Surrogate-model predictions for real and hypothetical materials:

With ML-DFT-r2SCAN, we obtain for a-Si0.86Sr0.14OxNy (N/(N+O) = 0.11) (remark: a learned potential made the glass) a formation energy of -2.73 eV/atom. Calculations on a-As12Ga12Se64Si12 with ML-r2SCAN+D3 (remark: a learned potential made the glass) yield a formation energy of -0.30 eV/atom.